Machine-learning estimates for possibly hypothetical materials (not simulated directly):

Within ML-r²SCAN+rVV10, the Pb(001)–MgSiN$_2$(010) interface (remark: this method failed a lab check) is found to have a Young–Dupré contact angle of 65 °.

NaZnAs in Fddd was studied in ML-r²SCAN+rVV10 shifted to the HSE06 gap, where its ideal PCE at 0.5 μm absorber thickness (direct transitions only) equals 27.7 %.

KTl$_2$Sn$_2$GeBr$_9$ in F222 was studied in ML-r²SCAN + SOC, where its spin-splitting coefficient α$_{CB}$ equals 0.3762 eV Å.

Within ML-r²SCAN, ThPt2Sn in P63/mmc is found to have an ε$_2$ at 1.5 eV excluding the intraband (Drude) term of 13.4.

Within ML-r²SCAN, Zr$_3$Au$_2$IrZn$_3$ in P$\bar{6}$2m is found to have a small-sphere absorption in water over the 400–700 nm range of 14.0 μm²/μm³.

Ca$_2$SeO in R$\bar{3}$m was studied in ML-HSE06, where its predicted E$_g$ (direct) equals 3.64 eV.

Within ML-r²SCAN+rVV10, a film of CsCl-type ErMg(100) on L12 TmIn$_3$(111), lattice match 3 is found to have a contact potential difference Φ(film) − Φ(substrate) of -1.06 eV.

Sr$_7$CaTa$_6$O$_{23}$ in Cm was studied in ML-HSE06, where its double refraction equals 0.046.

Within ML-HSE06, the (100) surface of SrSn2NiF8 in I4mm (from the bulk band edges) is found to have an EA of 2.26 eV.

Ca2PdGe8 in P4/mmm was studied in ML-BEEF-vdW, where its average volume per atom equals 19.9 Å³/atom.

VCoMoPt in Pmmm was studied in ML-r²SCAN, where its elastic constant C$_{13}$ equals 175 GPa.

ordered Mg$_{0.25}$Zn$_{0.75}$As in P2$_1$ was studied in ML-r²SCAN + SOC, where its valence-band spin splitting equals 1.03 meV.

Within ML-r²SCAN, Na2ZnOF2 in Cmc21 is found to have a highest infrared-active longitudinal optical mode frequency of 648 cm⁻¹.

BiMoO$_4$ in Cmcm was studied in ML-r²SCAN+rVV10, where its elastic constant C$_{13}$ equals 75 GPa.

TiV2Mo2 in Cmcm was studied in ML-r²SCAN, where its ε$_2$ at 3 eV excluding the intraband (Drude) term equals 21.1.

Within ML-r²SCAN+U+rVV10, RaV$_2$F$_{12}$ in P$\bar{1}$ is found to have a highest lattice vibrational frequency of 804 cm⁻¹.